Estimates from a network trained on simulations for known or invented materials.

We ran ML-r2SCAN meta-GGA on the (001) surface of ScCu3Sn (Cmcm) and found that its work function is 4.3 eV.